# Estimates from a network trained on simulations for possibly hypothetical materials

compound  space group  case  theory  remark  result
TmTaO4  P3m1  (11-20) surface, from the bulk band edges  ML-HSE06  4f levels left out  ionization potential 7.24 eV
F-43m YNiSb(110) on Pnma Sb2Se3(100)  -  -  ML-r2SCAN+rVV10 with HSE06 band edges  -  valence offset (film less substrate) 0.76 eV
monoclinic ordered Ga0.25Al0.75P  Cm, no. 8  v_P  ML-r2SCAN with HSE06 band edges  further charges may be stable  transition level above valence band (0/-1) 1.60 eV
monoclinic Nb5B4Mo2AuC3  Cm, no. 8  -  ML-r2SCAN  -  shear modulus 153 GPa
Cr(110) deposited on SrO-terminated SrTiO3(001) (cubic perovskite structure)  -  -  ML-r2SCAN+rVV10 with HSE06 band edges  -  electron barrier 0.27 eV
monoclinic Ti2Br5  P2_1/m, no. 11  -  ML-HSE06  -  predicted band gap 1.39 eV
amorphous Mg83In14Ga3 oxide  -  -  ML-r2SCAN+rVV10  a learned potential made the glass  formation energy -2.60 eV/atom
amorphous hafnium aluminum oxynitride (Al/(Hf+Al) = 0.33, N/(N+O) = 0.15)  -  -  ML-r2SCAN+rVV10  a learned potential made the glass  Young's modulus 160 GPa
orthorhombic FeCo2Ge2 (210) surface  Pnma, no. 62  -  ML-r2SCAN  -  work function 4.65 eV
tetragonal Ca2GeSe4  I-42m, no. 121  -  ML-r2SCAN+rVV10  -  shear modulus 6.9 GPa
Mg3TaO5  P21/m  -  ML-r2SCAN  -  hole mass 2.60 m_e
amorphous Zr70La25Al5 oxide  -  -  ML-r2SCAN  a learned potential made the glass  static dielectric constant 23.7
a-Al2O3 with a crystalline HfMoC2 overlayer  -  -  ML-r2SCAN  a learned potential made the glass; this method failed a lab check  effective work function 3.92 eV
LiScGe2O6  P21/c  -  ML-r2SCAN  -  hole mass 5.2 m_e
triclinic CuZn3InS5  P1, no. 1  N_S  ML-DD-RSH-CAM  further charges may be stable  transition level above valence band (0/-1) 1.34 eV
monoclinic Al8Rh2Co  C2/m, no. 12  -  ML-r2SCAN  -  plasma frequency 4.11 eV
single-layer PtTe2/Pt(100) interface  -  -  ML-r2SCAN+rVV10  -  unrelaxed work of separation 2.09 J/m²
orthorhombic Ge6H2Cl3OTl  Pbam, no. 55  -  ML-r2SCAN+rVV10  -  hole mass 0.83 m_e
single-layer MoTe2/HfTe2 interface  -  -  ML-r2SCAN+rVV10  -  unrelaxed work of separation 0.27 J/m²
Fe0.8Hf0.07Ta0.04B0.09 metallic glass  -  -  ML-r2SCAN  a learned potential made the glass; the modulus is about 15% above a fully relaxed glass's  Young's modulus 145 GPa
EuAgIn  P-62m  -  ML-r2SCAN  -  bulk modulus 51.3 GPa
monoclinic BTe (20-1) surface  C2/m, no. 12  -  ML-r2SCAN+rVV10  -  ionization potential 4.97 eV
VZn3 on In2AsP(001)  -  -  ML-r2SCAN with HSE06 band edges  this method failed a lab check  electron barrier 0.00 eV
orthorhombic CuHg2AlS4  Pmn2_1, no. 31  neutral v_S, S-rich regime  ML-r2SCAN  -  formation energy 1.77 eV
monoclinic SrMg5S6  P2_1/m, no. 11  -  ML-r2SCAN  without LO-TO splitting  highest zone-center phonon frequency 380 cm⁻¹
orthorhombic LiCdAlTe3 (310) surface  C222_1, no. 20  -  ML-r2SCAN  -  ionization potential 5.66 eV
hexagonal Ni3Au  P6_3/mmc, no. 194  -  ML-r2SCAN  -  bulk modulus 191 GPa
tetragonal SrTh3  P4/mmm, no. 123  -  ML-r2SCAN  -  plasma frequency 3.73 eV
ZnFe4Se7  P21  (001) surface  ML-r2SCAN  -  surface energy 0.19 J/m²
Zr in Ta at 600 K  -  -  ML-r2SCAN  -  free energy of segregation to grain boundaries -0.53 eV
Au(001) on LaInO3(001) (orthorhombic perovskite structure)  -  -  ML-r2SCAN+rVV10 with HSE06 band edges  -  electron barrier 2.17 eV
triclinic Sc2Si2O7 (010) surface  P-1, no. 2  -  ML-r2SCAN  -  surface energy 0.94 J/m²